## P63/mmc Mg(0001) on C2/c Bi2Se3O10(110)
ML-r²SCAN+rVV10 with HSE06 band edges results
remark: this method failed a lab check
Schottky barrier Φn: 0.89 eV

## WC(101̄0)/YTaO₄(001) stack
ML-r²SCAN+rVV10 with HSE06 band edges results
remark: this method failed a lab check
Schottky barrier Φn: 1.92 eV